Properties predicted by machine learning for known or invented materials (not calculations)

crystal  space group  method  transverse sound speed [km/s]
RaSr3F8  Pm-3m  ML-r²SCAN  2.51
Ba2MgLa2  C2/m  ML-r²SCAN  1.48
Ti3Al3Ge2Si  P-62m  ML-r²SCAN  3.86
Mo2Fe4(IFe4)  P212121  ML-r²SCAN+U  2.47
Ti3MoP6Te2O24  P1  ML-r²SCAN+U  3.22
WFe3B4  Pm  ML-r²SCAN  4.23
NaLiSnS2  Cmc21  ML-r²SCAN  2.30
YTiSe  Pmmm  ML-r²SCAN+rVV10  3.10